# Machine-learning estimates for known or invented materials

Formula	Space group	Functional	Remark	Result
AuIn2	Fm-3m	ML-DFT-r2SCAN	-	phonon-limited resistivity at 300 K 7.1 μΩ cm
a-Ta₁₃Te₈Se₅₈S₂₁ (at.%)	-	ML-r²SCAN+rVV10	a learned potential made the glass	formation energy -0.28 eV/atom
bilayer PbBi2S4	-	ML-r²SCAN+rVV10	this method failed a lab check	work of separation 0.280 J/m²
RbZnAl₂P₃	#40	ML-DFT-r2SCAN	-	formation energy -0.63 eV per atom